Estimates for ideal, clean interfaces

P63/mmc C(0001) on P43212 SiO2(100) by ML-r2SCAN+rVV10 (remark: this method failed a lab check: work of separation) → work of separation per unit area 0.39 J/m2